These calculated values have been blurred a little, so none is exact

Task: estimate the approximate HSE06 result for a complex of a Sc dopant on a Hf site and a Si dopant on a Hf site (Sc(Hf)–Si(Hf)) in orthorhombic hafnium oxide in Pca2₁.
Answer: (0/−1) acceptor level above the valence band 1.29 eV